Machine-learning estimates for real and hypothetical materials:

ML-DFT (r2SCAN) predicts that K$_{4}$NaLiPd$_{2}$F$_{12}$ in P$\bar{1}$ has a predicted VBM–CBM gap of 1.5 eV.